Output of a DFT surrogate for possibly hypothetical materials (not first-principles results).

| Crystal | Space group | Case | Theory | Remark | Result |
|---|---|---|---|---|---|
| SrGeO<sub>3</sub>/NaTa<sub>0.25</sub>Sb<sub>0.75</sub>O<sub>3</sub> grown on KTa<sub>0.5</sub>Sb<sub>0.5</sub>O<sub>3</sub>(001) | - | - | an ML model of a dielectric-dependent hybrid with spin–orbit coupling | this method failed a lab check | barrier height for holes going from SrGeO<sub>3</sub> to NaTa<sub>0.25</sub>Sb<sub>0.75</sub>O<sub>3</sub> 0.76 eV |
| trigonal Ca<sub>3</sub>N | P-3m1 | - | ML-r2SCAN | - | intrinsic resistivity at 300 K 8.2 μΩ-cm |
| amorphous Co62Al38 oxide | - | - | ML-r2SCAN with HSE06's shift | a learned potential made the glass; this method failed a lab check | estimated band gap energy by the Tauc method 3.92 eV |
| monoclinic Sc<sub>2</sub>Nb<sub>16</sub>Ga<sub>5</sub>Re<sub>4</sub>O<sub>24</sub> | Pm | - | ML-HSE06 | - | estimated energy gap 0.00 eV |
| rhombohedral Ba<sub>3</sub>LaRhO<sub>6</sub> | R-3c | Ba<sub>i</sub> migration, ion charge: 2, path: the easiest | ML-HSE06 on a learned potential's paths | - | activation barrier for hopping 0.32 eV |
| hexagonal Ta<sub>4</sub>VS<sub>8</sub> | P6<sub>3</sub>/mmc | - | ML-HSE06 | - | estimated energy gap 0.00 eV |
| monoclinic Al<sub>4</sub>GeO<sub>8</sub> | C2/m | - | ML-r2SCAN | - | bulk modulus K 190 GPa |
| tetragonal Tl<sub>2</sub>Ca<sub>2</sub>Pb<sub>2</sub>Zn<sub>3</sub>Si<sub>4</sub>S<sub>16</sub> | I-42d | - | ML-r2SCAN | - | mean κ<sub>lat</sub> at 300 K with no phonon–isotope scattering (r2SCAN phonon BTE) 0.44 W m⁻¹ K⁻¹ |
| orthorhombic CoAu<sub>2</sub> | Cmce | - | ML-r2SCAN | - | intrinsic resistivity at 300 K 8.8 μΩ-cm |
| a-SiO<sub>2</sub>/(Ta,Ho)O<sub>x</sub>/a-HfO<sub>2</sub> (Ta:Ho = 50:50 in the interlayer) | - | - | ML-r2SCAN | a learned potential made the glass; this method failed a lab check; the HfO2 is largely crystalline | V<sub>t</sub> shift -0.149 V |
| Pnma CaTiO3(001) on P3121 GeO2(10-11) | - | - | ML-r2SCAN+rVV10 with HSE06 band edges | - | barrier height for holes going from CaTiO<sub>3</sub> to GeO<sub>2</sub> 1.28 eV |
| tetragonal La<sub>4</sub>Sc<sub>3</sub>Al<sub>3</sub>Ga<sub>4</sub>SbIr<sub>4</sub> | P-4m2 | - | ML-r2SCAN | - | estimated energy gap 0.00 eV |
| Al<sub>0.8</sub>Ba<sub>0.2</sub>O<sub>1.4</sub> deposited on monolayer MoSe<sub>2</sub> | - | - | ML-r2SCAN with hybrid band edges | a learned potential made the glass; this method failed a lab check | barrier height for electrons going from MoSe<sub>2</sub> to Al<sub>0.8</sub>Ba<sub>0.2</sub>O<sub>1.4</sub> 2.55 eV |
| orthorhombic Y<sub>8</sub>Al<sub>4</sub>Cu<sub>4</sub>Ni<sub>3</sub> | Pnma | - | ML-r2SCAN | - | shear modulus 33.0 GPa |
| cubic Pd (110) contact on orthorhombic Bi<sub>2</sub>SiO<sub>5</sub> (100) | - | - | ML-r2SCAN+rVV10 with HSE06 band edges | this method failed a lab check | Schottky barrier height for electrons 1.45 eV |
| ZrO<sub>2</sub> with a NCo metal gate | - | - | ML-r2SCAN | a learned potential made the glass; this method failed a lab check | effective work function of the metal on the dielectric 4.27 eV |